Estimates from a network trained on simulations

compound & method & remark & result \\
\hline
monolayer MoTe2 on Au(111) & ML-r²SCAN+rVV10 & - & unrelaxed work of separation W_sep 0.77 J m⁻² \\
Mg₃Co₂O₅Br₂ bilayer & ML-r²SCAN+rVV10 & this method failed a lab check & W_sep 0.297 J m⁻² \\